Properties predicted by machine learning for real and hypothetical materials (not first-principles results):

With ML-DFT-r2SCAN, we obtain for the (001) surface of SmRu2Ge2 (P4/nmm) a work function of 2.84 eV.
With ML-DFT-r2SCAN, we obtain for the (100) surface of WTi (Pnma) a work function of 3.47 eV.
With ML-DFT-r2SCAN, we obtain for the (110) surface of FeRhTi2 (Pmmn) a work function of 4.10 eV.
With ML-DFT-r2SCAN, we obtain for a (101)-oriented VFe₂Ni surface (I4/mmm, No. 139) a work function of 4.12 eV.